Machine-learning estimates, not calculations

| Compound | Theory | Remark | Interfacial work of separation [J/m2] |
|---|---|---|---|
| cubic YNi₂(111) on top of tetragonal CoSn₂(101) | estimated r2SCAN+rVV10 | - | 2.83 |
| cubic V₃Sb(111) on top of cubic Bi₂Ru₂O₇(111) | estimated r2SCAN+rVV10 | - | 4.34 |
| P-3m1 Ag2BaS2(10-11) on Cmce P(010) | estimated r2SCAN+rVV10 | - | 0.46 |
| Cd(0001) deposited on X1 oxyorthosilicate-structured La₂SiO₅(1̄01) | estimated r2SCAN+rVV10 | this method failed a lab check: a work of adhesion's change between two substrates | 0.54 |
| hexagonal Pm(0001) on top of rhombohedral Bi₃Se₄(0001) | estimated r2SCAN+rVV10 | - | 2.53 |
| cubic LuMg(110) on top of cubic Ir(111) | estimated r2SCAN+rVV10 | - | 4.61 |
| Fm-3m Pd(110) on Pnma CsPbBr3(010) | estimated r2SCAN+rVV10 | this method failed a lab check: work of separation | 1.35 |
| P63/mmc Zn(0001) on Fm-3m Rh(111) | estimated r2SCAN+rVV10 | - | 4.13 |
| orthorhombic Ag₃Sn(100) on top of hexagonal YB₂(112̄0) | estimated r2SCAN+rVV10 | - | 1.96 |
| cubic Al(110) on top of hexagonal PdTe(101̄1) | estimated r2SCAN+rVV10 | - | 2.31 |
| cubic TiW(110) [bcc (110)] on top of cubic KCl(110) | estimated r2SCAN+rVV10 | this method failed a lab check: work of separation | 0.69 |
| Pnma PdGe(011) on Pnma PtGe(001) | estimated r2SCAN+rVV10 | - | 2.47 |